Machine-learning estimates, not calculations

1. BaSnO<sub>3</sub>(100)/LaN(100) junction: ML-estimated r2SCAN+rVV10 W<sub>sep</sub> 1.87 J/m2
2. MnPS<sub>3</sub>(001)/cubic CdS(110) junction: ML-estimated r2SCAN+rVV10 W<sub>sep</sub> 0.22 J/m2
3. FePt(101)/HfTe<sub>5</sub>(010) junction: ML-estimated r2SCAN+rVV10 W<sub>sep</sub> 0.85 J/m2
4. Ag<sub>2</sub>GeS<sub>3</sub>(100)/Ca<sub>4</sub>Bi<sub>2</sub>O(001) junction: ML-estimated r2SCAN+rVV10 W<sub>sep</sub> 0.96 J/m2
5. TiAlN<sub>2</sub>(001) [rock salt (100)]/Co<sub>2</sub>AlSi<sub>2</sub>(01-11) junction: ML-estimated r2SCAN+rVV10 W<sub>sep</sub> 2.26 J/m2
6. Bi<sub>2</sub>Ru<sub>2</sub>O<sub>7</sub>(111)/LiGa(111) junction: ML-estimated r2SCAN+rVV10 W<sub>sep</sub> 2.24 J/m2
7. KI(100)/ZnCO<sub>3</sub>(10-14) junction: ML-estimated r2SCAN+rVV10 W<sub>sep</sub> 0.28 J/m2
8. LaPO<sub>4</sub>(001)–V(110) interface: ML-estimated r2SCAN+rVV10 (remark: this method failed a lab check: a work of adhesion's change between two substrates) W<sub>sep</sub> 1.36 J/m2
9. AuSn(10-10)/LaSn<sub>3</sub>(111) junction: ML-estimated r2SCAN+rVV10 W<sub>sep</sub> 1.27 J/m2
10. I4/mmm Mn3Ga(001) on Fd-3m LaRu2(100): ML-estimated r2SCAN+rVV10 W<sub>sep</sub> 3.58 J/m2
11. InBi(001)/LaRu<sub>2</sub>(100) junction: ML-estimated r2SCAN+rVV10 W<sub>sep</sub> 1.85 J/m2
12. WTe<sub>2</sub>(001)/NiSi(111) junction: ML-estimated r2SCAN+rVV10 W<sub>sep</sub> 1.11 J/m2
13. SrHfO<sub>3</sub>(001)–Ba(110) interface: ML-estimated r2SCAN+rVV10 (remark: this method failed a lab check: a work of adhesion's change between two substrates) W<sub>sep</sub> 0.9 J/m2
14. CrB(010)/LaZn<sub>5</sub>(10-10) junction: ML-estimated r2SCAN+rVV10 W<sub>sep</sub> 3.68 J/m2
15. Zr(0001)/ZnSnP<sub>2</sub>(101) junction: ML-estimated r2SCAN+rVV10 (remark: this method failed a lab check: work of separation) W<sub>sep</sub> 2.99 J/m2
16. NiSi(111)/Pd(111) junction: ML-estimated r2SCAN+rVV10 W<sub>sep</sub> 4.45 J/m2
17. B-terminated Ta<sub>2</sub>B(001)–Be(0001) interface: ML-estimated r2SCAN+rVV10 (remark: this method has passed no lab check, and failed one on pairs that react) W<sub>sep</sub> 3.86 J/m2
18. SrPd<sub>5</sub>(0001)/CaHBr(001) junction: ML-estimated r2SCAN+rVV10 (remark: this method failed a lab check: work of separation) W<sub>sep</sub> 0.56 J/m2
19. Pt<sub>3</sub>Si(10-1)/TaN(10-10) [P-62m] junction: ML-estimated r2SCAN+rVV10 W<sub>sep</sub> 3.64 J/m2
20. Pd<sub>3</sub>B(110)/Ta<sub>2</sub>Se<sub>3</sub>(10-1) junction: ML-estimated r2SCAN+rVV10 W<sub>sep</sub> 1.09 J/m2
21. CrSb(10-10)/TiB(101) junction: ML-estimated r2SCAN+rVV10 W<sub>sep</sub> 2.61 J/m2
22. Cmcm YGe3(010) on Im-3m W(111): ML-estimated r2SCAN+rVV10 W<sub>sep</sub> 4.23 J/m2
23. CuInSe<sub>2</sub>(110)/ZnSnAs<sub>2</sub>(110) junction: ML-estimated r2SCAN+rVV10 W<sub>sep</sub> 1.28 J/m2
24. Pm-3m VIr3(100) on Pnnm RuP2(101): ML-estimated r2SCAN+rVV10 (remark: this method failed a lab check: work of separation) W<sub>sep</sub> 4.6 J/m2
25. P63/mcm Hf5Si3(0001) on Fd-3m TiW(111) [bcc (111)]: ML-estimated r2SCAN+rVV10 W<sub>sep</sub> 5.15 J/m2
26. Nb<sub>3</sub>Se<sub>4</sub>(10-10)/BaZrO<sub>3</sub>(110) junction: ML-estimated r2SCAN+rVV10 (remark: this method failed a lab check: work of separation) W<sub>sep</sub> 1.22 J/m2
27. FeNi(100)/RbDyO<sub>2</sub>(0001) junction: ML-estimated r2SCAN+rVV10 (remark: this method failed a lab check: work of separation) W<sub>sep</sub> 0.41 J/m2
28. ScTe(10-10)/HgPo(110) junction: ML-estimated r2SCAN+rVV10 W<sub>sep</sub> 0.87 J/m2
29. HfW<sub>2</sub>(100)/MnAl(001) junction: ML-estimated r2SCAN+rVV10 W<sub>sep</sub> 4.81 J/m2
30. V-terminated V<sub>3</sub>Si(001)–Y(0001) interface: ML-estimated r2SCAN+rVV10 (remark: this method has passed no lab check, and failed one on pairs that react) W<sub>sep</sub> 3.06 J/m2
31. Ni<sub>3</sub>Sn<sub>4</sub>(100)/PtSe<sub>2</sub>(0001) junction: ML-estimated r2SCAN+rVV10 W<sub>sep</sub> 1.27 J/m2
32. Ibam Ti6Ge5(110) on I4/mmm In(001): ML-estimated r2SCAN+rVV10 W<sub>sep</sub> 2 J/m2